Surrogate-model predictions

Within ML-r²SCAN+rVV10, cubic SrMg(100) grown on tetragonal CaHCl(001) (remark: this method failed a lab check: work of separation) is found to have a work of separation of 0.2 J/m².
Imma Zn2SnO4(001) [spinel (100)] on Fd-3m MgRh2O4(100) was studied in ML-r²SCAN+rVV10, where its work of separation equals 2.2 J/m².
I4/mmm HfH2(112) on I4/mmm Pt2Si(101) was studied in ML-r²SCAN+rVV10, where its work of separation equals 2.7 J/m².
Within ML-r²SCAN+rVV10, I4/mmm Gd2BiO2(101) on I4/mmm NbGa3(101) is found to have a work of separation of 1.7 J/m².
tetragonal Sr₄As₂O(001) grown on cubic AgI(110) was studied in ML-r²SCAN+rVV10, where its work of separation equals 0.9 J/m².
Within ML-r²SCAN+rVV10, cubic Pt(100) grown on SiO₂(110) [I4̄2d] (remark: this method failed a lab check: work of separation) is found to have a work of separation of 1.7 J/m².
tetragonal MnPt(001) grown on rhombohedral CdCl₂(0001) was studied in ML-r²SCAN+rVV10 (remark: this method failed a lab check: work of separation), where its work of separation equals 0.6 J/m².
Within ML-r²SCAN+rVV10, P63/mmc Pt2B(0001) on I4/mmm Gd2BiO2(101) is found to have a work of separation of 2 J/m².
hexagonal MoC(101̄0) grown on orthorhombic PdS₂(001) was studied in ML-r²SCAN+rVV10 (remark: this method failed a lab check: work of separation), where its work of separation equals 1.2 J/m².
Within ML-r²SCAN+rVV10, P6/mmm TaB2(0001) on Cmc21 Si2N2O(100) (remark: this method failed a lab check: work of separation) is found to have a work of separation of 3.5 J/m².
Within ML-r²SCAN+rVV10, cubic Cu(100) grown on monoclinic Zn₃Mo₂O₉(101) (remark: this method failed a lab check: work of separation) is found to have a work of separation of 0.8 J/m².
orthorhombic PbZrO₃(001) grown on cubic GeTe(100) was studied in ML-r²SCAN+rVV10, where its work of separation equals 0.8 J/m².
Within ML-r²SCAN+rVV10, tetragonal TiSb₂(110) grown on hexagonal Os(101̄0) is found to have a work of separation of 3.8 J/m².
Within ML-r²SCAN+rVV10, cubic Au(110) grown on cubic HfB₁₂(110) is found to have a work of separation of 3.3 J/m².
cubic Ni(100) grown on tetragonal InGaP₂(001) [zincblende (100)] was studied in ML-r²SCAN+rVV10 (remark: this method failed a lab check: work of separation), where its work of separation equals 3.4 J/m².
cubic LuMg(100) grown on hexagonal Cd(0001) was studied in ML-r²SCAN+rVV10, where its work of separation equals 2.2 J/m².
Within ML-r²SCAN+rVV10, hexagonal C(0001) grown on tetragonal Gd₂BiO₂(001) is found to have a work of separation of 1.3 J/m².
cubic BP(110) grown on cubic CeO₂(110) was studied in ML-r²SCAN+rVV10, where its work of separation equals 1.1 J/m².
cubic PbF₂(110) grown on tetragonal ThCl₄(101) was studied in ML-r²SCAN+rVV10, where its work of separation equals 0.6 J/m².